A fitted model's guesses.

Crystal; Space group; Functional; Result
SrIn₂Nb; Amm2, No. 38; ML-r2SCAN+rVV10; unscreened plasma frequency 2.70 eV
Ca₈In₃; Amm2, No. 38; ML-r²SCAN; unscreened plasma frequency 1.48 eV
In3GaAgGePt5; P63/mmc; ML-r²SCAN; unscreened plasma frequency 5.46 eV
LaPd₂Sn₂; Fm3̄m, No. 225; ML-r²SCAN; unscreened plasma frequency 5.06 eV
Mg2Co3Pd3Pt12; Fmm2; ML-r²SCAN; unscreened plasma frequency 4.04 eV
ScIrSi₃; I4mm, No. 107; ML-r²SCAN; r2SCAN plasma frequency 3.90 eV
K6In12Hg2Au3; P-3m1; ML-r²SCAN; r2SCAN plasma frequency 2.57 eV
CaNb₂Co₂Si₃; P2/m, No. 10; ML-r²SCAN; unscreened plasma frequency 2.25 eV
Hf3TaFe5Pt9; R-3; ML-r²SCAN; unscreened plasma frequency 2.60 eV
ErFeAl₂; Cmcm, No. 63; ML-r2SCAN, from the Fermi surface; directionally averaged Drude plasma energy 3.38 eV
La3AuH3Ge2; P-62m; ML-r²SCAN; unscreened plasma frequency 2.00 eV
La₈CoAg₂Sc; P2/m, No. 10; ML-r²SCAN; unscreened plasma frequency 2.06 eV